Yb2Ce2RuS8 (ytterbium cerium ruthenium sulfide) is known to have a room-temperature ML-estimated refraction index of 2.88.

CoPH4F3 is known to have a room-temperature ML-estimated refraction index of 1.58.

(NH4)2GeI6 (No. 225) is known to have a room-temperature ML-estimated refraction index of 2.11.